formula, functional, interface energy [J/m²]
Ba in contact with BP(110), ML-r2SCAN meta-GGA, -0.49
PtSn2 in contact with Si(100), ML-r2SCAN meta-GGA, 0.64
Zr5Te4 in contact with ZnO(000-1), ML-r2SCAN meta-GGA, -2.93
Rh2Ge in contact with diamond(111), ML-r2SCAN meta-GGA, 3.68
Nb3Au in contact with InGaAs2(001), ML-r2SCAN meta-GGA, 0.43
CoAl on Si(001), ML-r2SCAN meta-GGA, 0.96
V3Ir in contact with ZnO(000-1), ML-r2SCAN meta-GGA, -0.49
ErPt2 in contact with AlGaN2(10-10), ML-r2SCAN meta-GGA, 0.95
PdGe on BeTe(110), ML-r2SCAN meta-GGA, 1.05
ZrNi3 in contact with ZnTe(110), ML-r2SCAN meta-GGA, 0.95
YZn on Ga2AsP(110), ML-r2SCAN meta-GGA, -1.34
Nb3Ga2 on GaN(0001), ML-r2SCAN meta-GGA, 1.71
ScNi2Ga on ZnO(0001), ML-r2SCAN meta-GGA, -3.10
Ba in contact with Ga2AsSb(110), ML-r2SCAN meta-GGA, -2.12
MoSi2 on AlGaSb2(110), ML-r2SCAN meta-GGA, 1.75
ZrCr2 in contact with AlGaAs2(001), ML-r2SCAN meta-GGA, 0.01